Neural-network predictions

ML-r²SCAN gives C1 La1 N2 O2 Sc1 (No. 156) a C13 of 85 GPa. ML-PBE0 gives Cs2 F3 O8 Rb3 Sr2 Ta2 (No. 12) a V/N of 21 Å³/atom. ML-r²SCAN predicts that C2 Ho1 O6 Rb1 (No. 15) has a F_vib(1000 K) of -190 meV per atom. ML-r²SCAN predicts that Ca2Y2Sb8Ir3Pd13 (Pmm2) has a V/N of 19 Å³/atom. ML-r²SCAN+rVV10 gives P4₂/mnm SnO₂(100)/I4̄2d NaRhS₂(110) an interfacial dipole energy of 1.5 eV. ML-r²SCAN+rVV10 shifted to the HSE06 gap gives SnLaTeSe (R-3m) an estimated offset of the absorption onset above the band gap of 0.43 eV. ML-r²SCAN+U+rVV10 shifted to the HSE06 gap gives potassium copper trichloride (KCuCl₃) (No. 62) a η_max of an ideal 0.5 μm thick solar cell (direct transitions only) of 6 %. ML-r²SCAN+rVV10 with HSE06 band edges predicts that Pmc2₁ AlGaN₂(010) [wurtzite (10-10)] covered by Fm3̄m CaF₂(110), lattice match 2 has a CBO (CaF₂ − AlGaN₂) of 1.1 eV. ML-r²SCAN gives Bi1 La2 Pt1 Rh1 (No. 129) a C66 of 33 GPa. ML-r²SCAN gives Ge5 La3 V6 (No. 10) a resistivity–mean free path product (ρλ) of 42 ×10⁻¹⁶ Ω m². ML-r²SCAN shifted to the HSE06 gap gives Ni2 O8 Se3 (No. 2) an estimated offset of the absorption onset above the band gap of 0.09 eV. ML-r²SCAN predicts that La1 Ni4 Sc1 (No. 216) has a C44 of 46 GPa. ML-r²SCAN predicts that Sc3Ru2PdBi3 (P-62m) has a maximum ρλ over the transport axes of 44 ×10⁻¹⁶ Ω m². ML-GW (G0W0@r²SCAN) gives Ag2 Al1 Sc1 Te4 (No. 82) an estimated band-gap energy (incl. SOC) of 2.3 eV. ML-r²SCAN predicts that Hf1 Mo5 V4 (No. 123) has a DOS at the Fermi level (SOC included) of 0.9 per eV per atom. ML-r²SCAN gives Rb6Li3MgGa3CuP7 (Ibam) a band gap Eg neglecting spin-orbit coupling (r2SCAN) of 1.3 eV.